# Neural-network predictions for known or invented materials (not calculations)

ML-r2SCAN+rVV10 with HSE06 band edges gives Fm-3m Li2O(111) on Cmc21 Rb2Se3(010) a valence-band offset (Li$_{2}$O minus Rb$_{2}$Se$_{3}$) of -1.0 eV.
ML-RPBE gives the (101) surface of PtNiSi4 (P4/mmm) a ΔE_OH* (RPBE) of -0.4 eV.
ML-r2SCAN+rVV10 predicts that B-terminated ScB$_{2}$(11$\bar{2}$1) with an In(101) overlayer (remark: this method failed a lab check) has an ideal work of separation of 1.9 J m-2.
ML-r2SCAN with HSE06 band edges gives ZnSe(110) covered by Sc$_{5}$Si$_{3}$ (remark: this method failed a lab check) an electron barrier height of 0.4 eV.
ML-r2SCAN with hybrid band edges gives InGaAs$_{2}$ covered by a-Ti$_{0.8}$La$_{0.2}$O$_{1.38}$N$_{0.35}$ (remark: a learned potential made the glass; this method failed a lab check) a conduction band offset (CBO, barrier for electrons) of 1.4 eV.
ML-HSE06 with spin–orbit coupling gives the junction between In$_{0.0625}$Ga$_{0.9375}$N and Al$_{0.5}$Ga$_{0.5}$N, (10$\bar{1}$0) orientation, at the in-plane lattice constant of In$_{0.375}$Al$_{0.625}$N (remark: this method failed a lab check) a valence-band offset (In$_{0.0625}$Ga$_{0.9375}$N minus Al$_{0.5}$Ga$_{0.5}$N) of 0.3 eV.
ML-r2SCAN+rVV10, averaged at 300 K predicts that Ba4PbO6 (R-3c) has a mean hole effective mass m$_{h}$* of 2.7 mₑ.
ML-HSE06 with spin–orbit coupling predicts that the junction between Cd$_{0.3125}$Mg$_{0.6875}$S and In$_{0.25}$Ga$_{0.75}$As, (001) orientation, at the in-plane lattice constant of GaAs (remark: this method failed a lab check) has a valence-band offset (Cd$_{0.3125}$Mg$_{0.6875}$S minus In$_{0.25}$Ga$_{0.75}$As) of -2.2 eV.
ML-r²SCAN predicts that intermetallic MgAlRh$_{8}$ (P6$_{3}$mc, no. 186) has a plasma energy ħω_p of 4.1 eV.
ML-r²SCAN predicts that intermetallic ScZnCo$_{2}$Sn$_{8}$ (R$\bar{3}$m, no. 166) has a predicted E$_{gap}$ of 0.0 eV.
ML-r2SCAN+rVV10 with HSE06 band edges predicts that P41212 MgAs4(100) on Fm-3m SrS(100) has a valence-band offset (MgAs$_{4}$ minus SrS) of 1.4 eV.
ML-r2SCAN with HSE06 band edges predicts that SiGe(110) covered by Nb$_{3}$Pb (remark: this method failed a lab check) has an electron barrier height of 0.6 eV.
ML-r²SCAN gives Sc$_{2}$V$_{2}$SiGe (P$\bar{4}$3m, no. 215) an average linear thermal expansion coefficient at 300 K of 10 ppm/°C.
ML-r²SCAN predicts that the (10$\bar{1}$0) face of strontium zinc copper oxide (Sr$_{2}$ZnCu$_{2}$O$_{5}$) (P3m1, no. 156) has a VBM depth below vacuum of 3.9 eV.
ML-GW (G₀W₀@r2SCAN) predicts that SiTeO$_{4}$ (I$\bar{4}$m2, no. 119) has a predicted E$_{gap}$ of 5.3 eV.
ML-r²SCAN gives strontium magnesium oxide (Sr$_{4}$MgO$_{5}$) (C2/m, no. 12) a predicted E$_{gap}$ of 3.9 eV.